# Learned estimates of DFT results for real and hypothetical materials (not calculations)

## calcium titanium selenide (Ca2TiSe4) (space group P1), Se-on-Ca antisite defect
ML-r2SCAN+rVV10 with HSE06 band edges results
remark: further charges may be stable
(0/1-) acceptor level above the valence band: 1.17 eV